# Surrogate-model predictions (not simulated directly)

ML-r2SCAN meta-GGA run on Tb₂Ru₂Sb₂C [C2/m] finished: shear modulus G = 46 GPa
ML-r2SCAN meta-GGA run on Lu₃CoGa₅ [P6̄2m] finished: shear modulus G = 71 GPa
ML-r2SCAN meta-GGA run on FrIrTeO₆ [P1̄] finished: shear modulus G = 31 GPa
ML-r2SCAN+rVV10 run on SnLaY2Se4 [P2/m] finished: shear modulus G = 29 GPa
ML-r2SCAN meta-GGA run on Ca₄LaGa₆Pt₈Au₄ [R3m] finished: shear modulus G = 32 GPa
ML-r2SCAN meta-GGA run on TiV₅ [P1̄] finished: shear modulus G = 55 GPa
ML-r2SCAN meta-GGA run on SrMg₉Ga₂ [I4₁/amd] finished: shear modulus G = 26 GPa
ML-r2SCAN meta-GGA run on La₂V₃Bi₂Se₁₀S₂ [C2/m] finished: shear modulus G = 20 GPa
ML-r2SCAN meta-GGA run on Cs3Sr4O12 [Im-3m] finished: shear modulus G = 28 GPa
ML-r2SCAN meta-GGA run on LaSc₅Rh₃Au [I4/m] finished: shear modulus G = 27 GPa
ML-r2SCAN meta-GGA run on TiNi₉Al₂ [P4/mmm] finished: shear modulus G = 104 GPa
ML-r2SCAN meta-GGA run on Fe₃CoNiN [P3] finished: shear modulus G = 78 GPa
ML-r2SCAN+U run on FeTi₆TaO₁₆ [C2/m] finished: shear modulus G = 108 GPa
ML-r2SCAN meta-GGA run on Y₂Be₃B₂ [Cmmm] finished: shear modulus G = 81 GPa
ML-r2SCAN meta-GGA run on CaY₄CdGa₄ [Pmm2] finished: shear modulus G = 40 GPa
ML-r2SCAN meta-GGA run on Mn₂Fe₃Ni₃ [R3m] finished: shear modulus G = 66 GPa
ML-r2SCAN meta-GGA run on Zr₁₀Ca₃Bi₃ [P6̄2m] finished: shear modulus G = 37 GPa
ML-r2SCAN+U run on Lu₂MgSnO₆ [P2₁/c] finished: shear modulus G = 87 GPa
ML-r2SCAN meta-GGA run on CaAcGa₄Hg₂Ru [Pmma] finished: shear modulus G = 35 GPa
ML-r2SCAN meta-GGA run on La10NbAl13Sb [P4/mmm] finished: shear modulus G = 36 GPa
ML-DFT (PBEsol) run on Ba4Mg4Ag4Hg3 [Pmma] finished: shear modulus G = 13 GPa
ML-r2SCAN meta-GGA run on MoIr₄Cu [Pmmm] finished: shear modulus G = 161 GPa
ML-r2SCAN meta-GGA run on SrY₂ZrN₄ [Cmcm] finished: shear modulus G = 72 GPa
ML-r2SCAN meta-GGA run on Co₃RuAl₄ [R3̄m] finished: shear modulus G = 132 GPa